KSrLuTeO6 (#2) by ML-DD-r2SCANH with spin-orbit coupling → predicted electronic band gap 6.33 eV
monolayer SnS on RhTe2 by ML-r2SCAN+rVV10 → work of separation without relaxation 0.40 J/m2
Li6Ge2O7 (#113) by ML-r2SCAN → shear modulus μ 45.3 GPa
Pd4GeAl (#187), neutral Pd monovacancy (VPd), Pd-rich chemical potentials by ML-r2SCAN → E_form 1.15 eV
La3Ta7Al2 (#99) by ML-r2SCAN → B_0 87 GPa
Tl2TeO2F4 (C2/m), Te and O on each other's sites, charge: 0 by ML-r2SCAN → E_f (close antisite pair) 4.66 eV
WGe2 on c-BN(110) by ML-r2SCAN with HSE06 band edges (remark: this method failed a lab check) → n-SBH 2.99 eV
C16H28Cl2Pt (#2) by ML-r2SCAN+rVV10 → hole mass 19.1 m_e
crystalline W3Ir in contact with Al2O3 by ML-r2SCAN (remark: a learned potential made the glass; this method failed a lab check) → metal gate effective work function 4.62 eV
glassy BaZrHfOxNy (Ba:Zr:Hf = 46:35:19, O:N = 53:47) by ML-r2SCAN+rVV10 (remark: a learned potential made the glass) → energy of formation ΔE_f -2.44 eV per atom
cubic Rb2O(110) grown on cubic Ge(111) by ML-r2SCAN+rVV10 with HSE06 band edges → ΔE_v (Rb2O relative to Ge) -1.69 eV
Mo in the Pd matrix (T = 400 K) by ML-r2SCAN → intergranular segregation free energy -0.19 eV
Ba4Ta2O9 (P-62m), (0001) surface by ML-r2SCAN → E_vac − E_VBM 3.11 eV
glassy Ge0.23Te0.46S0.31 by ML-r2SCAN with HSE06's shift (remark: a learned potential made the glass; this method failed a lab check) → predicted optical band gap E_g from the Tauc plot 0.87 eV
Pt3Cu5 (#65) by ML-r2SCAN → predicted electronic band gap 0.00 eV
Mo(110)–Sc-terminated ScB2(11−21) interface by ML-r2SCAN+rVV10 (remark: this method failed a lab check) → ideal work of separation 3.08 J/m2